Approximate values from a learned model for possibly hypothetical materials.

crystal & space group & case & method & mean tensile surface stress (τ11 + τ22)/2 [N/m] \\
\hline
Pd2NiIn & #225 & (211) facet & ML-r²SCAN & 1.86 \\